Estimated by a model fitted to DFT

At the ML-HSE06 level, Zrᵢ diffusion in elemental silicon (2+ charge state) shows a migration barrier of 1.94 eV.
According to surrogate r2SCAN, Taᵢ diffusion in 3C-carborundum (3+ charge state) has a migration barrier of 2.09 eV.
According to ML-predicted r2SCAN, migration of the Ni_Si–Va_Si pair in fluorite-type cobalt disilicide has a migration barrier of 1.69 eV.
At the ML-r2SCAN level, Coᵢ diffusion in cadmium(II) telluride (3+ charge state) shows a migration barrier of 0.92 eV.